Machine-learning estimates, not calculations

{"formula": "film of ScPd3 (100) on Mg2NF (100)", "xc": "surrogate r²SCAN+rVV10", "remark": "this method failed a lab check: work of separation", "work of separation [J m⁻²]": 1.7}
{"formula": "film of Ir (100) on YZn (100)", "xc": "surrogate r²SCAN+rVV10", "work of separation [J m⁻²]": 5}
{"formula": "film of cubic TaN (100) on Na2O (110)", "xc": "surrogate r²SCAN+rVV10", "remark": "this method failed a lab check: work of separation", "work of separation [J m⁻²]": 1.5}
{"formula": "film of InGaAs2 (100) [zincblende (110)] on CaBr2 (010)", "xc": "surrogate r²SCAN+rVV10", "work of separation [J m⁻²]": 0.3}
{"formula": "film of Mg2Ge (111) on InSe (0001) [P6_3/mmc]", "xc": "surrogate r²SCAN+rVV10", "work of separation [J m⁻²]": 0.4}
{"formula": "P4/nmm HfSiS(001) on P4/nmm BaHCl(001)", "xc": "surrogate r²SCAN+rVV10", "remark": "this method failed a lab check: work of separation", "work of separation [J m⁻²]": 0.3}
{"formula": "film of Pa (110) on monoclinic Al2O3 (100)", "xc": "surrogate r²SCAN+rVV10", "remark": "this method failed a lab check: work of separation", "work of separation [J m⁻²]": 1.3}
{"formula": "film of HfW2 (100) on Bi2Ru2O7 (100)", "xc": "surrogate r²SCAN+rVV10", "work of separation [J m⁻²]": 5.5}
{"formula": "film of In (101) on LiCoO2 (0001)", "xc": "surrogate r²SCAN+rVV10", "remark": "this method failed a lab check: work of separation", "work of separation [J m⁻²]": 0.7}
{"formula": "Fm-3m PbSe(100) on Fm-3m PbS(111)", "xc": "surrogate r²SCAN+rVV10", "work of separation [J m⁻²]": 0.3}
{"formula": "film of Pd3Sn (111) on Pd5B2 (100)", "xc": "surrogate r²SCAN+rVV10", "work of separation [J m⁻²]": 2.9}
{"formula": "film of CoB (001) on BeF2 (10-10)", "xc": "surrogate r²SCAN+rVV10", "remark": "this method failed a lab check: work of separation", "work of separation [J m⁻²]": 0.9}
{"formula": "film of AuSn (0001) on Sr3V2O8 (0001)", "xc": "surrogate r²SCAN+rVV10", "remark": "this method failed a lab check: work of separation", "work of separation [J m⁻²]": 0.7}
{"formula": "Pm-3m TiIr3(100) on R-3m CdCN2(11-20)", "xc": "surrogate r²SCAN+rVV10", "remark": "this method failed a lab check: work of separation", "work of separation [J m⁻²]": 2.3}
{"formula": "film of Mo2C (101) on Co2Si (100)", "xc": "surrogate r²SCAN+rVV10", "work of separation [J m⁻²]": 5.4}
{"formula": "film of Nb3Te (111) on UO2F2 (0001)", "xc": "surrogate r²SCAN+rVV10", "remark": "this method failed a lab check: work of separation", "work of separation [J m⁻²]": 2}